| Compound | Symmetry | Theory | Result |
|---|---|---|---|
| Ba4YZn5Cu3O13 | Pm-3n, #223 | ML-r2SCAN meta-GGA | saturation magnetisation μ_0M_s 0.01 T |
| CeCuBi2 | I4/mmm, #139 | ML-r²SCAN+rVV10 | volumetric mass density 10 g/cm³ |